Surrogate-model predictions

The S_O substitutional defect adjacent to Na occupying one Hf site in monoclinic HfO2 was studied in ML-predicted HSE06 (remark: shallow levels aren't counted), where its E(+3/+1) − E_VBM equals 1.74 eV.